{"formula": "tetragonal K16Na3LiIn4S16", "sg": "I-42m", "xc": "ML-r2SCAN+rVV10 shifted to the HSE06 gap", "direct absorption edge (α = 10 μm⁻¹) [eV]": 4.0}
{"formula": "tetragonal Ca6YCo6Si12", "sg": "P4/mmm", "xc": "ML-r2SCAN", "absorptive part of the interband relative permittivity at 0.5 eV": 47}